Values estimated by a neural network for real and hypothetical materials:

| formula | space group | case | theory | remark | result |
|---|---|---|---|---|---|
| hexagonal InN (101̄0)/rhombohedral BiAlO₃ (112̄0) interface | - | - | ML-r²SCAN+rVV10 with HSE06 band edges | - | ΔEv (InN relative to BiAlO₃) 1.13 eV |
| a-Y₀.₅₉Ta₀.₄₁O₁.₉₁ | - | - | ML-r²SCAN with HSE06's shift | a learned potential made the glass; this method failed a lab check | predicted Tauc band gap 5.04 eV |
| trigonal Sc₅Hf₅C₄ | P3̄m1 | neutral V(C), C-rich | ML-DFT-PBEsol | - | formation energy E_f 2.68 eV |
| Dy₀.₉Tm₀.₁O₁.₅ on top of GaN | - | - | ML-r²SCAN with hybrid band edges | a learned potential made the glass; this method failed a lab check; 4f levels left out | conduction-band offset ΔEc (Dy₀.₉Tm₀.₁O₁.₅ relative to GaN) 1.24 eV |